These calculated values have been blurred a little, so none is exact

| compound | space group | case | theory | remark | result |
|---|---|---|---|---|---|
| alpha-Al2O3 | R-3c | substitutional Ca on the Al sublattice paired with La in place of one Al atom | approximate HSE06 | - | energy released by the reaction Ca_Al(-1) + La_Al(0) → Ca_Al–La_Al(-1) 0.52 eV |
| 4H-SiC | P63mc | H interstitial directly beside the C_i defect | approximate HSE06 | - | binding energy of the neutral pair 4.28 eV |
| hexagonal La2O3 | P-3m1 | nearest-neighbour configuration of the Sr_La substitutional defect and Al occupying one La site | approximate HSE06 | the host may rearrange around Al_La–Sr_La(+1) | energy gain upon Al_La(+1) + Sr_La(0) → Al_La–Sr_La(+1) 0.49 eV |
| β-Ga2O3 | C2/m | S_O substitutional defect and O at an interstitial site on neighbouring sites | approximate HSE06 | - | association energy for S_O(0) + O_i(-2) → S_O–O_i(-2) -0.39 eV |
| wurtzite ZnO | P63mc | Li_Zn-S_O pair | approximate HSE06 | Li_Zn–S_O(+3) has rearranged away from the named sites; Li_Zn–S_O(+3) may not be converged; a level of Li_Zn(0) may be missing; Li_Zn probably holds its hole too weakly here; the host may rearrange around S_O(+2) | binding energy associated with Li_Zn(0) + S_O(+2) + h⁺ → Li_Zn–S_O(+3) 2.31 eV |
| InGaZnO4 | P2/m | N on O's site next to a vacancy of Zn, an ordered alloy | approximate HSE06 | the host may rearrange around N_O–v_Zn(+5); N_O–v_Zn(+5) may not be converged; N_O–v_Zn can rearrange into a lower defect; N_O(+4) may not be converged; the host may rearrange around v_Zn(+1); a lower state of v_Zn(+1) may be missing | pair binding energy (N_O(+4) + v_Zn(+1) → N_O–v_Zn(+5)) 3.38 eV |
| B1 MgO | - | gallium substituting for magnesium next to titanium in place of one magnesium atom | approximate HSE06 | - | energy lowering upon pairing, Ga_Mg(+1) + Ti_Mg(0) → Ga_Mg–Ti_Mg(+1) -0.18 eV |
| bixbyite In2O3 | Ia-3 | Zr substituting for In next to W substituting for In | approximate HSE06 | - | binding energy with pair and constituents neutral -0.82 eV |
| polar orthorhombic HfO2 | - | Zr on Hf's site next to a vacancy of O | approximate HSE06 | - | defect-pair binding energy for Zr_Hf(0) + v_O(+2) → Zr_Hf–v_O(+2) -0.01 eV |
| HfZrO4 | Pc | nearest-neighbor pair of a La_Hf substitution and Al substituting for Zr, an ordered alloy | approximate HSE06 | the host may rearrange around Al_Zr–La_Hf(+1); the host may rearrange around La_Hf(+1) | complex binding energy, Al_Zr(0) + La_Hf(+1) → Al_Zr–La_Hf(+1) 1.28 eV |
| germanium | - | 1NN complex of P at a site normally held by Ge with In at a site normally held by Ge | approximate HSE06 | - | binding energy of the complex formed via In_Ge(-1) + P_Ge(+1) → In_Ge–P_Ge(0) 0.48 eV |
| anatase (TiO2) | - | nearest-neighbour pair of Al at a site normally held by Ti and N at a site normally held by O | approximate HSE06 | - | pair binding energy at total charge +1 1.22 eV |
| monoclinic ZrO2 | - | Sr atom occupying a Zr site paired with an extra, interstitial H atom | approximate HSE06 | the host may rearrange around Sr_Zr(0) | binding energy (positive if they attract) (between neutral defects) 3.84 eV |
| silicon | - | nearest-neighbour configuration of Sb occupying one Si site and Sb substituting for Si | approximate HSE06 | - | complex binding energy for total charge +2 -0.51 eV |
| hafnon (HfSiO4) | - | complex of La substituting for Hf and substitutional La on the Hf sublattice | approximate HSE06 | - | binding energy (positive if they attract) (La_Hf(0) + La_Hf(+1) → La_Hf–La_Hf(+1)) -0.08 eV |
| wurtzite GaN | P63mc | complex of substitutional Ge on the Ga sublattice and Ge substituting for Ga | approximate HSE06 | - | binding energy (positive if they attract) (Ge_Ga(+1) + Ge_Ga(+1) → Ge_Ga–Ge_Ga(+2)) -0.54 eV |
| wurtzite AlN | - | Al monovacancy in the first coordination shell of the B-on-Al substitution | approximate HSE06 | B_Al–v_Al(+3) can rearrange into a lower defect; the host may rearrange around B_Al–v_Al(+3); B_Al–v_Al can rearrange into a lower defect; v_Al can rearrange into a lower defect | binding energy (positive if they attract) (Fermi level at the valence band's top) 0.5 eV |
| zinc-blende SiGe | - | As on the Si sublattice and Sn substituting for Ge on neighbouring sites, an ordered alloy | approximate HSE06 | As_Si–Sn_Ge(+1) can rearrange into a lower defect; Sn_Ge(0) can rearrange into a lower defect | binding energy when E_F lies at the conduction band's bottom 0.33 eV |
| quartz (SiO2) | P3221 | C_O-Ga_Si complex | approximate HSE06 | C_O–Ga_Si(-3) may not be converged; C_O–Ga_Si can rearrange into a lower defect | binding energy (positive if they attract) (C_O(-2) + Ga_Si(-1) → C_O–Ga_Si(-3)) -1.3 eV |
| zinc-blende CdTe | - | In replacing a Cd atom paired with a H atom at an interstitial site | approximate HSE06 | - | charge-conserving binding energy for In_Cd(+1) + H_i(+1) → In_Cd–H_i(+2) -0.58 eV |
| β-Si3N4 | - | Ge at a site normally held by Si next to P substituting for Si | approximate HSE06 | Ge_Si–P_Si(-3) has rearranged away from the named sites; some electrons of Ge_Si–P_Si(-3) may be the host's own | association energy for Ge_Si(-2) + P_Si(-1) → Ge_Si–P_Si(-3) -0.65 eV |